Neither calculated nor measured, every value below is a machine-learned model's estimate of what the named method would find. Some random noise has been added.

With exchange and correlation described by surrogate HSE06, the pair binding energy (energy of the isolated neutral defects minus that of the neutral pair) for one O atom in an interstitial position next to the O monovacancy in SrTiO3 (I4/mcm) is 6.5 eV.
The surrogate HSE06 result for the pair binding strength (energy by which the neutral pair lies below its separate neutral constituents) of the Mn_i defect with one Al atom in an interstitial position as its nearest neighbour in GaAs is 1.3 eV.
The surrogate HSE06 data give the pair dissociation energy (energy needed to split the neutral pair into isolated neutral defects) for the nearest-neighbour configuration of Te on the Se sublattice and a vacant W site in monolayer WSe2 as about 0.7 eV.
Surrogate HSE06 pairing energy (isolated neutral defects minus neutral pair, positive if bound) for Bi on the O sublattice paired with one As atom in place of a host O atom at nearest-neighbour distance in GeO2 (P42/mnm): 1.07 eV.
